At the ML-r2SCAN level, SrAlSnF [P3m1, no. 156] shows an electron Fröhlich coupling constant of 0.69.
According to ML-r2SCAN, CsRb$_{7}$Au$_{2}$O [Cmcm, no. 63] has a wavelength of the reflectance dip of 500 nm.
At the ML-r2SCAN+rVV10 level, HfRh$_{4}$Ga$_{3}$ [P4/mmm, no. 123] shows a net magnetic moment μ of 0.000 μ_B/atom.
At the ML-r2SCAN level, CsMn4S8 [R-3m] shows a μ_0M_s of 0.417 T.